Estimated by a model fitted to DFT

According to surrogate r2SCAN+rVV10, CsCl-type HoHg (100)/rock-salt PaN (111) has a W_sep of 3.04 J/m2. At the surrogate r2SCAN+rVV10 level, tetragonal Pd₄Se (001)/cubic LaRu₂ (100) shows a W_sep of 4.06 J/m2. At the surrogate r2SCAN+rVV10 level, tetragonal Ti₅Te₄ (100)/orthorhombic BaAu₂P₄ (001) (remark: this method failed a lab check: work of separation) shows a W_sep of 1.29 J/m2. At the surrogate r2SCAN+rVV10 level, Co (0001) on CaWO₄ (001) (remark: this method failed a lab check: a work of adhesion's change between two substrates) shows a W_sep of 0.98 J/m2.